Machine-learning estimates, not calculations

monoclinic HfO2 (space group P21/c), one Ta atom in place of a host Hf atom with the Se-on-O substitution as its nearest neighbour by ML-estimated HSE06 -> binding energy (attraction positive) for Se_O(0) + Ta_Hf(+1) → Se_O–Ta_Hf(+1) 0.22 eV
β-Ga2O3, La atom occupying a Ga site next to Zn in place of one Ga atom by ML-estimated HSE06 -> binding energy evaluated at mid-gap 0.11 eV
InGaZnO4 (space group P2/m), 1NN complex of O on the In sublattice with an extra K atom between lattice sites, an ordered alloy by ML-estimated HSE06 -> fixed-charge binding energy for O_In(+1) + K_i(+1) → O_In–K_i(+2) 0.36 eV
wurtzite AlN, Nb substituting for Al beside Cd in place of one Al atom by estimated HSE06 (remark: shallow levels aren't counted) -> transition level above valence band (0/-1) 4.39 eV
orthorhombic Si2N2O, complex of fluorine at a nitrogen site and interstitial chlorine by ML-estimated HSE06 (remark: shallow levels aren't counted) -> distance of the +1/-1 level below the conduction band 2.52 eV
rhombohedral LaAlO3, Mn_i with charge +1 by ML-r2SCAN -> migration energy 1.73 eV
ZrO2 (space group P42/nmc), W in interstitial configuration, q = +3, tetragonal by estimated r2SCAN -> migration energy 2.02 eV
diamond cubic Si (space group Fd-3m), C_Si-Si_i complex by surrogate HSE06 -> energy released by the reaction C_Si(0) + Si_i(+2) → C_Si–Si_i(+2) 0.77 eV
ZnS (space group F-43m), Ti in interstitial configuration [+2], zinc-blende by estimated r2SCAN -> long-range migration barrier 1.21 eV
zinc-blende CdTe, nearest-neighbor pair of an extra, interstitial Cu atom and As in place of one Te atom by ML-HSE06 -> E_B (neutral) 1.96 eV
ZnTe (space group F-43m), Ta on interstitial sites in charge state 0, zinc-blende by ML-r2SCAN -> diffusion barrier 1.41 eV
zinc-blende GaP (space group F-43m), Sr substituting for Ga and a single S atom replacing P side by side by ML-estimated HSE06 -> binding energy of the neutral pair 2.81 eV